Estimates, from a fitted model

For each compound: ML-estimated highest optical mode frequency [cm⁻¹]; ML-estimated volume per atom [Å³/atom]; ML-estimated bulk modulus [GPa]; ML-estimated thermal conductivity [W/(m K)]; ML-estimated Debye temperature [K]
Tc₂Rb₅AsF₁₈, 690, 16.97, 19.4, 0.76, 200
CaCl₂InN₃O₁₅, 1600, 14.76, 20.9, 1.35, 260
Bi₄Ga₁₂SrO₂₅, 850, 12.60, 105, 2.20, 390
B₄Sb₂Se₉, 790, 24.0, 18.9, 1.86, 180
LiCs₃Ir₂O₆ (C2/m, #12), 750, 18.55, 43.1, 1.46, 200
NaN₂O, 1800, 13.53, 19.5, 2.49, 310
Ca11Sn2N10, 660, 16.81, 84, 2.98, 440
NaLiNiAsO4H, 1600, 11.45, 56, 1.86, 420
Ni₂C₂, 870, 8.58, 222, 32.5, 560
Be₂GeS₇Tb₂ (P-42₁m, #113), 570, 19.78, 71, 1.78, 350
Zn₃BeNa₃F₁₁, 730, 11.86, 58, 1.84, 370
GeNiO₃, 740, 9.82, 203, 9.7, 610
RuNaSb₂ (P4/mmm, #123), 250, 23.0, 48.8, 8.0, 230
Si₂Te₃Cl, 530, 31.2, 18.6, 1.65, 160
AgBrF₆, 600, 15.80, 17.0, 0.71, 170
Cs2NaPO4, 1000, 18.10, 38.8, 0.80, 250
CaW₀.₇S₀.₃O₄, 1100, 12.97, 79, 2.48, 350
Ce₀.₂Dy₀.₈, 140, 31.8, 36.6, 7.9, 150
Co2Mn2PbO8F2, 750, 11.02, 116, 2.53, 410
YCaClO₂ (P2₁/m, #11), 600, 17.71, 75, 4.81, 390
CeZnCu2GeTe6, 230, 27.8, 39.5, 1.15, 190
ErSbO₄, 780, 12.51, 165, 5.6, 420
CrNiO₂ (R-3m, #166), 670, 10.27, 170, 46.1, 500
CoFe0.2Cr0.8O2, 620, 10.08, 183, 4.83, 500